Machine-learning estimates, not calculations

alpha-quartz GeO2 [P3121], Nb_Ge-W_Ge pair by estimated HSE06 (remark: shallow levels aren't counted) → position of the +1/0 level above the VBM 4.43 eV
hexagonal La2O3, substitutional Be on the La site directly beside substitutional C on the O site by ML-estimated HSE06 (remark: shallow levels aren't counted) → +1/-1 level, VBM-referenced 3.53 eV
α-Al2O3, nearest-neighbor pair of a V_O vacancy and substitutional tungsten on the aluminum sublattice by estimated HSE06 (remark: shallow levels aren't counted) → transition level above valence band (+3/+2) 2.57 eV
InGaZnO4 [P2/m], Zn occupying one Ga site immediately neighbouring a single Zn interstitial, an ordered alloy by ML-predicted HSE06 (remark: shallow levels aren't counted) → E(+2/+1) − E_VBM 0.48 eV